Neural-network predictions for real and hypothetical materials (not first-principles results)

According to ML-r2SCAN+U, K2Zn4S2Si4O15 (Imm2) has a G-modulus of 26.7 GPa.
According to ML-r2SCAN, Bi2Ba5O2 (C2/m) has a G-modulus of 13.1 GPa.